CoAl (110)/SnO2 (100) (rutile structure) interface; ML-r²SCAN+rVV10 (remark: this method failed a lab check); work of separation W_sep: 2.48 J/m²
Ga(010) on LiYF4(112) (scheelite structure); ML-r²SCAN+rVV10 (remark: this method failed a lab check); work of separation W_sep: 0.32 J/m²